Rough figures, taken from calculations and perturbed at random

- 2H-MoS₂, chlorine-hydrogen pair (Cl_S–Hᵢ): approximate HSE06 (0/-) defect level above the top of the valence band 1.59 eV
- monoclinic HfO₂, carbon-lanthanum pair (C_O–La_Hf): approximate HSE06 (remark: the host may rearrange around C_O–La_Hf(+5); C_O–La_Hf(+5) may not be converged) (5+/3+) defect level above the top of the valence band 2.23 eV
- alpha-quartz SiO₂, sulfur-for-oxygen substitution (S_O): approximate HSE06 (remark: at or just beyond a band edge in HSE06) (0/-) defect level above the top of the valence band 8.86 eV
- monoclinic ZrO₂, strontium-tantalum pair (Sr_Zr–Ta_Zr): approximate HSE06 (remark: the host may rearrange around Sr_Zr–Ta_Zr(+1)) (+/-) defect level above the top of the valence band 1.19 eV
- BN (F-43m), Mg on B's site next to a vacancy of N: approximate HSE06 (-/2-) defect level above the top of the valence band 5.52 eV
- alpha-BeO, boron-boron pair (B_Be–B_Be): approximate HSE06 (remark: the host may rearrange around B_Be–B_Be(-4); B_Be–B_Be(-4) may not be converged) (2-/4-) defect level above the top of the valence band 8.52 eV
- β-Si₃N₄, carbon-magnesium pair (C_N–Mg_Si): approximate HSE06 (remark: C_N–Mg_Si(+3) can rearrange into a lower defect; C_N–Mg_Si can rearrange into a lower defect) (3+/2+) defect level above the top of the valence band -0.39 eV
- 2H-WSe₂, oxygen-vacancy pair (O_Se–V_Se): approximate HSE06 (0/-) defect level above the top of the valence band 1.4 eV